crystal, space group, system, theory, vacuum work function [eV]
Ba3Mg9AgRu5O24, Pmm2, (100) surface, ML-r²SCAN, 4.20
Ta3Sb4(110) surface, "I4/mmm, No. 139", -, ML-r²SCAN+rVV10, 4.55
Fe4Co3Ni(321) surface, "Im-3m, No. 229", -, ML-r²SCAN, 4.39
Sc2GeTe(001) surface, "I4_1/amd, No. 141", -, ML-r²SCAN+rVV10, 4.26
Zn3Al8(201) surface, "C2/c, No. 15", -, ML-r²SCAN, 4.14
Lu3Pd4, R-3, (0001) surface, ML-r²SCAN+rVV10, 3.67
BaPtSi3(110) surface, "I4mm, No. 107", -, ML-r²SCAN, 3.46
Hf2CuGe2(100) surface, "P4/mbm, No. 127", -, ML-r²SCAN, 4.21
Nb2Ni3Ge(21-30) surface, "P6_3/mmc, No. 194", -, ML-r²SCAN, 4.27
Sc3CoSb8S10(001) surface, "P1, No. 1", -, ML-r²SCAN+rVV10, 4.87
Ni12CuB5(011) surface, "Immm, No. 71", -, ML-r²SCAN, 4.85
YAgAs2(100) surface, "P4/nmm, No. 129", -, ML-r²SCAN, 4.12